# A fitted model's guesses for known or invented materials

VSe2/1L WSi2N4 was studied in ML-r2SCAN+rVV10, where its unrelaxed interfacial cleavage energy equals 0.31 J/m².
Within ML-r2SCAN+rVV10, a (10-10)-oriented surface of W2GaN in P6_3/mmc is found to have a surface formation energy of 1.72 J/m².
ZrSc7Ti2In4GeO6 in C2/m was studied in ML-r2SCAN, where its shear modulus G equals 65 GPa.
amorphous Fe76Si16Y8 oxide was studied in ML-r2SCAN with HSE06's shift (remark: a learned potential made the glass; this method failed a lab check), where its estimated Tauc gap equals 4.06 eV.